Surrogate-model predictions

{"formula": "Fm-3m LiBr(100) on Fd-3m La2Sn2O7(100)", "xc": "estimated r²SCAN+rVV10", "ideal work of separation (W_sep) [J/m^2]": 0.6}
{"formula": "osmium(0001)/BaO-terminated barium titanate (001)", "xc": "estimated r²SCAN+rVV10", "remark": "this method failed a lab check: a work of adhesion's change between two substrates", "separation work [J/m^2]": 0.9}
{"formula": "NiMnSb(100) (F-43m)/tungsten monoboride (001) (I41/amd) junction", "xc": "estimated r²SCAN+rVV10", "ideal work of separation (W_sep) [J/m^2]": 3.4}
{"formula": "tantalum carbide (100) (Fm-3m)/TiRe(100) (Pm-3m) junction", "xc": "estimated r²SCAN+rVV10", "ideal work of separation (W_sep) [J/m^2]": 6.8}
{"formula": "protactinium(101) (I4/mmm)/diplatinum silicide (100) (I4/mmm) junction", "xc": "estimated r²SCAN+rVV10", "ideal work of separation (W_sep) [J/m^2]": 4.5}
{"formula": "P63mc ZnO(10-10) on R-3m RbSmSe2(10-11)", "xc": "estimated r²SCAN+rVV10", "ideal work of separation (W_sep) [J/m^2]": 0.6}
{"formula": "platinum digermanide (101) (Pnnm)/magnesium diboride (10-11) (P6/mmm) junction", "xc": "estimated r²SCAN+rVV10", "ideal work of separation (W_sep) [J/m^2]": 2.3}
{"formula": "P63/mmc Zr(0001) on I4/mcm Mo5Si3(110)", "xc": "estimated r²SCAN+rVV10", "ideal work of separation (W_sep) [J/m^2]": 4}
{"formula": "P6/mmm HfB2(10-11) on F-43m ZnTe(110)", "xc": "estimated r²SCAN+rVV10", "remark": "this method failed a lab check: work of separation", "ideal work of separation (W_sep) [J/m^2]": 1.2}
{"formula": "P63/mmc Pt2B(0001) on Pnma Ni2Ge(001)", "xc": "estimated r²SCAN+rVV10", "ideal work of separation (W_sep) [J/m^2]": 3.7}
{"formula": "titanium ditelluride (0001) (P-3m1)/titanium dioxide (100) (P42/mnm) junction", "xc": "estimated r²SCAN+rVV10", "remark": "this method failed a lab check: work of separation", "ideal work of separation (W_sep) [J/m^2]": 0.2}
{"formula": "magnesium diboride (10-11) (P6/mmm)/AlInAs2(001) (P-4m2) [zincblende (100)] junction", "xc": "estimated r²SCAN+rVV10", "remark": "this method failed a lab check: work of separation", "ideal work of separation (W_sep) [J/m^2]": 1.2}
{"formula": "Ti3AlC(110) (Pm-3m)/palladium diarsenide (100) (Pa-3) junction", "xc": "estimated r²SCAN+rVV10", "ideal work of separation (W_sep) [J/m^2]": 3.7}
{"formula": "rhodium silicide (100) (P213)/palladium(111) (Fm-3m) junction", "xc": "estimated r²SCAN+rVV10", "ideal work of separation (W_sep) [J/m^2]": 3.8}
{"formula": "NbPd3(101) (I4/mmm)/dysprosium chloride (010) (Cmcm) junction", "xc": "estimated r²SCAN+rVV10", "remark": "this method failed a lab check: work of separation", "ideal work of separation (W_sep) [J/m^2]": 1.2}
{"formula": "aluminum(100) (Fm-3m)/nickel arsenide (10-10) (P63/mmc) junction", "xc": "estimated r²SCAN+rVV10", "ideal work of separation (W_sep) [J/m^2]": 1.6}